# A fitted model's guesses

Calculations on RhCl2F (space group P6_222) with ML-DFT-HSE06 yield an estimated band gap of 2.96 eV.
Calculations on BAs7O10N6 (space group P1) with ML-GW (G0W0@r2SCAN) yield an estimated band gap of 5.47 eV.
With ML-DFT-HSE06, we obtain for VTl2KCl5 (space group Immm) an estimated band gap of 3.36 eV.
With ML-DFT-HSE06, we obtain for Sc3TlTe2 (space group Pnma) an estimated band gap of 0.00 eV.
With ML-DFT-HSE06, we obtain for NbCrCaSrO6 (space group Pc) an estimated band gap of 3.71 eV.
With ML-DFT-HSE06, we obtain for Al5GeSe4 (space group P31m) an estimated band gap of 0.21 eV.
Calculations on LaAu2GaSi (space group P4/nmm) with ML-DFT-HSE06 yield an estimated band gap of 0.00 eV.
With ML-DFT-HSE06, we obtain for Na2ZnBa4O8 (space group P2/c) an estimated band gap of 3.71 eV.
Calculations on GaAsH12C15 (space group I4/m) with ML-DFT-HSE06 yield an estimated band gap of 4.69 eV.
Calculations on TmLiS2 (space group R-3m) with ML-DFT-HSE06 (remark: 4f levels left out) yield an estimated band gap of 2.97 eV.
With ML-DFT-HSE06, we obtain for Pt3Ca2O8 (space group R-3c) an estimated band gap of 3.01 eV.
Calculations on Sn2GaZn2Ag7 (space group Cmmm) with ML-DFT-HSE06 yield an estimated band gap of 0.00 eV.